ML-r²SCAN predicts that an amorphous SiO2–HfO2 dielectric stack incorporating a layer of Pm–Sc–O with cation fractions of 75% Pm and 25% Sc (remark: a learned potential made the glass; this method failed a lab check; the HfO2 is largely crystalline) has a Vt shift of -0.469 V.
ML-r²SCAN gives an amorphous SiO2–HfO2 dielectric stack incorporating a layer of Pb–Ag–O with cation fractions of 75% Pb and 25% Ag (remark: a learned potential made the glass; this method failed a lab check; the HfO2 is largely crystalline) a Vt shift of -0.926 V.
ML-r²SCAN predicts that amorphous SiO2/HfO2 with a dipole layer of Tb oxide (10.9×10¹⁴ cations/cm²) (remark: a learned potential made the glass; this method failed a lab check; the HfO2 is largely crystalline) has a Vt shift of -0.410 V.
ML-r²SCAN gives an amorphous SiO2–HfO2 dielectric stack incorporating a layer of Ca–Ce–O with cation fractions of 50% Ca and 50% Ce (remark: a learned potential made the glass; this method failed a lab check; the HfO2 is largely crystalline) a Vt shift of -0.632 V.
ML-r²SCAN gives amorphous SiO2/HfO2 with a mixed-oxide dipole layer (50% Nb, 50% Zr, 3.6×10¹⁴ cations/cm²) (remark: a learned potential made the glass; this method failed a lab check; the HfO2 is largely crystalline) a Vt shift of -0.114 V.
ML-r²SCAN predicts that an amorphous SiO2–HfO2 dielectric stack incorporating a layer of Sm–Sr–O with cation fractions of 75% Sm and 25% Sr (remark: a learned potential made the glass; this method failed a lab check; the HfO2 is largely crystalline) has a Vt shift of -0.714 V.
ML-r²SCAN gives an amorphous SiO2–HfO2 dielectric stack incorporating a layer of Th–C–O with cation fractions of 75% Th and 25% C (remark: a learned potential made the glass; this method failed a lab check; the HfO2 is largely crystalline) a Vt shift of -0.451 V.
ML-r²SCAN predicts that an amorphous SiO2–HfO2 dielectric stack incorporating a layer of Ta–Y–O with cation fractions of 50% Ta and 50% Y (remark: a learned potential made the glass; this method failed a lab check; the HfO2 is largely crystalline) has a Vt shift of -0.194 V.